ML estimates for possibly hypothetical materials

ML-r²SCAN+rVV10 run on film of Ta(110) [Im-3m] on PbTe(100) [Fm-3m] (remark: this method failed a lab check) finished: work of interfacial separation = 2.31 J/m²
ML-PBEsol run on Sc2Ge (space group I4/mcm) finished: bulk elastic modulus = 84 GPa
ML-r2SCAN run on BiAgIrSr2 (space group No. 123) finished: bulk elastic modulus = 53 GPa
ML-r2SCAN run on PtSi–InGaP2(110) interface finished: interfacial energy per unit area (γ_int) = 0.70 J/m²
ML-r2SCAN run on Ca4Al5Cu3PRh3 (space group No. 129) finished: ΔHf = -0.66 eV per atom
ML-HSE06 on a learned potential's paths run on GaTlCu2Te4 (space group No. 121), V_Cu migration, ion charge: 1, path: the easiest finished: migration energy = 0.96 eV
ML-r²SCAN+rVV10 run on TaCs3Se4 (space group No. 217) finished: G-modulus = 5.8 GPa
ML-r2SCAN run on Zn12Ge5O24Ti (space group No. 1), (001)-oriented surface finished: specific surface energy = 1.00 J/m²
ML-r²SCAN with HSE06 band edges run on NiK3S2 (space group No. 167), Co_Ni defect, defect formation energy minimized over growth conditions (remark: further charges may be stable) finished: defect formation energy with EF halfway between the VBM and CBM = 0.56 eV
ML-r2SCAN run on Cr5C2 (space group C2/c) finished: bulk resistivity at room temperature = 117 uOhm cm
ML-r²SCAN+rVV10 run on a-Ge7S76Te17 (remark: a learned potential made the glass) finished: Young's modulus (Y) = 12.6 GPa
ML-r²SCAN with HSE06 band edges run on Y2SrS4 (space group No. 62), N_S defect, defect formation energy minimized over growth conditions (remark: further charges may be stable) finished: defect formation energy with EF halfway between the VBM and CBM = 1.67 eV
ML-r²SCAN+rVV10 run on amorphous Ti60Sr33Ta7 oxynitride with 50% N (remark: a learned potential made the glass) finished: density (d) = 4.59 g/cm^3
ML-r²SCAN with HSE06 band edges run on BaGe–β-Ga2O3(001) interface (remark: this method failed a lab check) finished: barrier height ΦBn = -0.10 eV
ML-r2SCAN run on Ni9Zr2Ge (space group No. 123) finished: G-modulus = 88 GPa
ML-r²SCAN+rVV10 run on BiGe4Te5 (space group No. 166), (10-14)-oriented surface finished: specific surface energy = 0.32 J/m²
ML-HSE06 run on CuRaBaBO5 (space group No. 10) finished: estimated band gap = 1.90 eV
ML-r²SCAN+rVV10 run on Cd2Ba2S3Se (space group No. 38) finished: bulk elastic modulus = 45.2 GPa
ML-r2SCAN run on Co3PdSb8 (space group P2/m), (11-1) surface finished: electron work function = 4.65 eV
ML-r²SCAN and r²SCAN+rVV10 run on ZnSiS3 (space group Pbcm) finished: static dielectric constant ε0 = 7.2
ML-r²SCAN+U run on Ca3NiMg4O8 (space group No. 21) finished: G-modulus = 103 GPa
ML-r²SCAN+rVV10 with HSE06 band edges run on CuAu(101) on Y2SiO5(001) finished: barrier height ΦBn = 3.71 eV
ML-RPBE run on Hf3PdPt2In2Al (space group Amm2), (100) surface finished: RPBE adsorption energy of S = -2.52 eV
ML-r2SCAN run on largely disordered NiY on amorphous ZrO2 (remark: a learned potential made the glass) finished: unrelaxed work of separation = 4.44 J/m²